ML-r2SCAN+U predicts that the KScPO4·H2O (010) surface in Pmn21, No. 31 (from the bulk band edges) has an IP of 5.0 eV.